cubic GaN(110) contacted by tetragonal TiAlN₂(001) [rock salt (100)]
functional: ML-r²SCAN+rVV10 with HSE06 band edges
remark: this method failed a lab check
electron barrier: 0.57 eV

trigonal MgAl₂C₂(0001) contacted by cubic MgAg(110)
functional: ML-r²SCAN+rVV10 with HSE06 band edges
remark: this method failed a lab check
electron barrier: 1.73 eV

Fd-3m ScNi2(100) on Fm-3m HfO2(111)
functional: ML-r²SCAN+rVV10 with HSE06 band edges
remark: this method failed a lab check
electron barrier: 1.40 eV

hexagonal LaSeF(10-10) contacted by hexagonal TaB₂(0001)
functional: ML-r²SCAN+rVV10 with HSE06 band edges
remark: this method failed a lab check
electron barrier: 0.55 eV

B3 AlSb(110) contacted by face-centered cubic Pt(110)
functional: ML-r²SCAN+rVV10 with HSE06 band edges
remark: this method failed a lab check
electron barrier: 1.02 eV

orthorhombic Ca₃VN₃(010) contacted by H-phase Ti₂AlN(0001)
functional: ML-r²SCAN+rVV10 with HSE06 band edges
remark: this method failed a lab check
electron barrier: 0.52 eV

monoclinic BiO₂(100) contacted by cubic FeRh(110)
functional: ML-r²SCAN+rVV10 with HSE06 band edges
remark: this method failed a lab check
electron barrier: 0.56 eV

HfO₂(010) (Pbca) contacted by hcp Er(0001)
functional: ML-r²SCAN+rVV10 with HSE06 band edges
remark: this method failed a lab check; 4f levels left out
electron barrier: 1.03 eV

P63/mmc Zr(10-10) on P-3m1 HfS2(0001)
functional: ML-r²SCAN+rVV10 with HSE06 band edges
remark: this method failed a lab check
electron barrier: 0.25 eV

hexagonal GaN(11-20) contacted by tetragonal BaNb₄O₆(001)
functional: ML-r²SCAN+rVV10 with HSE06 band edges
remark: this method failed a lab check
electron barrier: 0.95 eV

orthorhombic RbO(011) contacted by hexagonal NbN(10-12)
functional: ML-r²SCAN+rVV10 with HSE06 band edges
remark: this method failed a lab check
electron barrier: 2.04 eV

P-6m2 WC(10-10) on Pnma SrCO3(101)
functional: ML-r²SCAN+rVV10 with HSE06 band edges
remark: this method failed a lab check
electron barrier: 3.96 eV

tetragonal Ba₂ZnN₂(001) contacted by body-centered cubic Ta(100)
functional: ML-r²SCAN+rVV10 with HSE06 band edges
remark: this method failed a lab check
electron barrier: 0.21 eV

B1 LiF(100) contacted by D0a Cu₃Al(001)
functional: ML-r²SCAN+rVV10 with HSE06 band edges
remark: this method failed a lab check
electron barrier: 5.43 eV

rhombohedral CaPdF₆(01-12) contacted by face-centered cubic Au(110)
functional: ML-r²SCAN+rVV10 with HSE06 band edges
remark: this method failed a lab check
electron barrier: 0.74 eV

Fm-3m TiN(100) on P2/c ScTaO4(010)
functional: ML-r²SCAN+rVV10 with HSE06 band edges
remark: this method failed a lab check
electron barrier: 0.86 eV

Pm-3m Ti3InN(110) on P-3m1 Cs2PtC2(10-10)
functional: ML-r²SCAN+rVV10 with HSE06 band edges
remark: this method failed a lab check
electron barrier: 0.32 eV

rhombohedral KTbS₂(10-14) contacted by face-centered cubic Al(110)
functional: ML-r²SCAN+rVV10 with HSE06 band edges
remark: this method failed a lab check; 4f levels left out
electron barrier: 0.66 eV

orthorhombic CaTiO₃(001) contacted by cubic TiIr₃(100)
functional: ML-r²SCAN+rVV10 with HSE06 band edges
remark: this method failed a lab check
electron barrier: 0.32 eV

half-Heusler NbFeSb(110) contacted by cubic Ba₃SnO(110)
functional: ML-r²SCAN+rVV10 with HSE06 band edges
remark: this method failed a lab check
electron barrier: 0.60 eV

α-CaF₂(110) contacted by hexagonal Co(10-10)
functional: ML-r²SCAN+rVV10 with HSE06 band edges
remark: this method failed a lab check
electron barrier: 3.56 eV

cubic PbSe(100) contacted by orthorhombic V₃B₄(001)
functional: ML-r²SCAN+rVV10 with HSE06 band edges
remark: this method failed a lab check
electron barrier: -0.21 eV

rhombohedral Bi₂GeTe₄(0001) contacted by tetragonal Hf₃Ge₂(110)
functional: ML-r²SCAN+rVV10 with HSE06 band edges
remark: this method failed a lab check
electron barrier: -0.25 eV

half-Heusler YNiSb(110) contacted by C49 ZrSi₂(021), fit 2
functional: ML-r²SCAN+rVV10 with HSE06 band edges
remark: this method failed a lab check
electron barrier: 0.06 eV

trigonal CaMg₂As₂(10-11) contacted by tetragonal MoB(001)
functional: ML-r²SCAN+rVV10 with HSE06 band edges
remark: this method failed a lab check
electron barrier: 0.88 eV

grossite CaAl₄O₇(100) contacted by body-centered tetragonal Pa(101)
functional: ML-r²SCAN+rVV10 with HSE06 band edges
remark: this method failed a lab check
electron barrier: 0.96 eV

orthorhombic PbBi₂S₄(001) contacted by hexagonal Sc₅Si₃(10-10)
functional: ML-r²SCAN+rVV10 with HSE06 band edges
remark: this method failed a lab check
electron barrier: -0.22 eV

TlSbS₂(10-14) (R-3m) contacted by body-centered cubic Na(110), fit 2
functional: ML-r²SCAN+rVV10 with HSE06 band edges
remark: this method failed a lab check
electron barrier: -0.32 eV

cubic CaO(100) contacted by monoclinic TiO(20-1)
functional: ML-r²SCAN+rVV10 with HSE06 band edges
remark: this method failed a lab check
electron barrier: 0.99 eV

rhombohedral NaErS₂(10-14) contacted by monoclinic Pt₃Si(10-1)
functional: ML-r²SCAN+rVV10 with HSE06 band edges
remark: this method failed a lab check; 4f levels left out
electron barrier: 1.32 eV

Fddd TiSi2(111) on I-42m Cu2ZnGeSe4(001)
functional: ML-r²SCAN+rVV10 with HSE06 band edges
remark: this method failed a lab check
electron barrier: 0.15 eV

tetragonal BaTiO₃(100) contacted by cubic MgAg(100)
functional: ML-r²SCAN+rVV10 with HSE06 band edges
remark: this method failed a lab check
electron barrier: 0.07 eV